Surrogate-model predictions:

Task: estimate the ML-HSE06 result for CaYON in Pbcm.
Answer: predicted energy gap 2.45 eV

Task: estimate the ML-r2SCAN+rVV10 result for a Pt3Sn (111) contact to ML SnS2.
Answer: unrelaxed work of separation W_sep 1.25 J/m²

Task: estimate the ML-r2SCAN+rVV10 result for KAcMg4Bi4 in P-62m.
Answer: E_f -0.61 eV/atom

Q: What does ML-r2SCAN give for the (10-1) surface of NbAu2S3 in P21/m?
A: The O adsorption energy (r2SCAN) is 1.46 eV.

Task: estimate the ML-r2SCAN result for OsB2 on AlGaAs2(110).
Answer: specific interface energy γ_i 1.56 J/m²

Task: estimate the ML-r2SCAN result for Zr in the Ti matrix (T = 600 K).
Answer: free energy of solute segregation to grain boundaries -0.16 eV

Q: What does ML-r2SCAN give for CaTi3N4 in I4/mmm?
A: The E_f is -1.65 eV/atom.

Q: What does ML-r2SCAN+rVV10 with HSE06 band edges give for Li2Se (110) grown on Ga2S3 (010)?
A: The valence band offset of the film with respect to the substrate is 0.08 eV.

Q: What does ML-r2SCAN+U give for Mg2CoTa2O8 in C2/c (remark: without LO-TO splitting)?
A: The highest Γ-point phonon frequency is 845 cm⁻¹.

Task: estimate the ML-r2SCAN with HSE06 band edges result for Hf5Sn3 deposited on AlN (0001) (remark: this method failed a lab check).
Answer: electron barrier height 2.17 eV

Q: What does ML-r2SCAN give for Sr2Si3As in Fmmm?
A: The shear elastic modulus is 26.4 GPa.

Task: estimate the ML-r2SCAN+rVV10 result for bilayer AuBr (remark: this method failed a lab check).
Answer: interfacial work of separation 0.255 J/m²